A fitted model's guesses for possibly hypothetical materials (not simulated directly):

We ran ML-r²SCAN on GaNb2F11 (Ibam) and found that its hole effective mass is 2.73 m₀. We ran ML-HSE06 on C3H12NNaO8P2 (P-1) and found that its clamped-ion dielectric permittivity ε(∞) is 2.36. When ScIr2 on top of SiGe (100) is calculated with ML-r²SCAN, the interface energy is -0.15 J m-2. We ran ML-r²SCAN+rVV10 on the (110) surface of ScN (#216) and found that its ionization potential (IP) is 3.88 eV. When amorphous Sr39.8In8.2O52 is calculated with ML-r²SCAN+rVV10 (remark: a learned potential made the glass), the elastic modulus (E) is 57 GPa. We ran ML-HSE06 on a Cd-on-Te antisite (CdTe) in Cd3MgTe4 (#38) (remark: further charges may be stable) and found that its E(0/1-) - E_VBM is 1.80 eV. When In8GePd6Pt (#164) is calculated with ML-r²SCAN, the shear modulus of elasticity is 29.0 GPa. We ran ML-r²SCAN on the (021) surface of Ag3Ba3Sb2 (#63) and found that its work function is 2.50 eV. We ran ML-r²SCAN on the (101) surface of WRh2Zn5CsO13 (#99) and found that its surface energy is 0.86 J m-2. We ran ML-r²SCAN+rVV10 with HSE06 band edges on TiO2 (110) (P42/mnm) deposited on K2HgO2 (110) and found that its E_v(TiO2) - E_v(K2HgO2) is -0.83 eV. We ran ML-r²SCAN on Sn3CuScGe2S7 (#2) and found that its low-frequency dielectric constant is 34.3. We ran ML-HSE06 on Ga3InSb4 (#5) and found that its formation enthalpy is -0.21 eV atom⁻¹. When O on the F site (OF) in BaClF5 (#140) is calculated with ML-r²SCAN with HSE06 band edges (remark: further charges may be stable), the E(0/1-) - E_VBM is 2.99 eV. When the (001) surface of Hg3AuAg4 (#123) is calculated with ML-r²SCAN, the surface energy is 0.65 J m-2. When Mn3K2S4 (#72) (calculated at 300 K) is calculated with ML-r²SCAN+rVV10, the κ_lat without phonon-isotope scattering is 1.77 W m-1 K-1. When P4/nmm ThOTe(001) on I41/a HfGeO4(112) is calculated with ML-r²SCAN+rVV10 with HSE06 band edges, the E_v(ThOTe) - E_v(HfGeO4) is 2.95 eV. We ran ML-r²SCAN+rVV10 on the Re (0001)/ZrN (001) interface (remark: this method failed a lab check) and found that its work of separation W_sep is 3.20 J m-2. When B on the C site (BC) in C9H20N4 (#146) is calculated with ML-r²SCAN with HSE06 band edges (remark: further charges may be stable), the E(0/1-) - E_VBM is 2.78 eV. We ran ML-r²SCAN+rVV10 with HSE06 band edges on the Rh (110)/GaS monolayer contact (remark: this method failed a lab check) and found that its barrier height Φ_Bn is 0.97 eV. When the junction between MgTe0.4375S0.5625 and MgTe, pseudomorphic on MgTe(001) is calculated with ML-HSE06 + spin-orbit coupling (remark: this method failed a lab check), the E_c(MgTe) - E_c(MgS0.5625Te0.4375) is 0.47 eV. When N on the O site (NO) in AlErGeO5 (#55) is calculated with an ML model of the study of a defect (r²SCAN, against HSE06's band edges) (remark: further charges may be stable), the mid-gap defect formation energy in the most favourable chemical-potential limit is 2.79 eV. We ran ML-r²SCAN on amorphous Y50Ta25Si25 oxynitride with 40% N (remark: a learned potential made the glass) and found that its form. energy is -2.56 eV atom⁻¹. We ran ML-r²SCAN+rVV10 on Hg5FrCl11 (#12) (remark: without LO-TO splitting) and found that its ω_max(Γ) is 341 cm⁻¹. When AgRh8Ca3 (#166) is calculated with ML-PBEsol, the shear modulus of elasticity is 56 GPa.